Machine-learning estimates, not calculations

Q: What does ML-HSE06 give for N at a site normally held by O directly beside a vacancy left by a missing Zr atom in HfZrO4 (Pc) (an ordered alloy) (remark: shallow levels aren't counted)?
A: The E(+3/+1) − E_VBM is 1.88 eV.

Task: estimate the ML-predicted HSE06 result for the Cl_i-H_i complex in rhombohedral LaAlO3 (R-3c) (remark: shallow levels aren't counted).
Answer: ε(+1/0) above the valence band maximum 2.9 eV

Task: estimate the surrogate HSE06 result for a Ni_i interstitial beside Cl at an O site in cubic Y2O3 (remark: shallow levels aren't counted).
Answer: +1/0 ionization level above the VBM 4.88 eV

Task: estimate the ML-predicted HSE06 result for substitutional Ag on the Hf sublattice next to substitutional F on the O sublattice in monoclinic HfO2 (P21/c) (remark: shallow levels aren't counted).
Answer: E(+1/0) − E_VBM 0.61 eV

Q: What does ML-predicted HSE06 give for Au on Ge's site next to C on Ge's site in diamond-cubic Ge?
A: The binding energy (positive if they attract) (Au_Ge(-2) + C_Ge(0) → Au_Ge–C_Ge(-2)) is 0.25 eV.

Task: estimate the surrogate HSE06 result for a Ni_i interstitial beside indium in place of one carbon atom in 4H-SiC.
Answer: fixed-charge binding energy (q = +3) 0.29 eV

Q: What does ML-predicted HSE06 give for Na on the Si site beside substitutional As on the Si sublattice in α-quartz SiO2 (P3221) (remark: shallow levels aren't counted)?
A: The E(-2/-4) − E_VBM is 6.74 eV.

Task: estimate the ML-estimated HSE06 result for C on interstitial sites [0] in BeO (wurtzite).
Answer: diffusion barrier 1.83 eV

Q: What does ML-r2SCAN give for P(i) with charge 0 in AlAs (F-43m) (zinc-blende)?
A: The migration energy is 1.04 eV.

Q: What does ML-HSE06 give for a substitutional Ga impurity at the O site neighboring a vanadium interstitial defect in alpha-Al₂O₃ (remark: shallow levels aren't counted)?
A: The charge-state transition level (2−/3−) referenced to the VBM is 7.98 eV.

Q: What does ML-HSE06 give for a complex of a single Ca atom replacing Ge and C on the O sublattice at nearest-neighbour separation in rutile GeO2 (remark: shallow levels aren't counted)?
A: The transition level above valence band (+5/+4) is 0.28 eV.

Q: What does estimated HSE06 give for the first-neighbour pair formed by Fe on the Ga sublattice and Hf occupying one In site in In0.5Ga0.5As, with In and Ga in alternate (001) planes (the real alloy is mostly random)?
A: The pair binding energy for a Fermi level at the conduction band's bottom is 0.34 eV.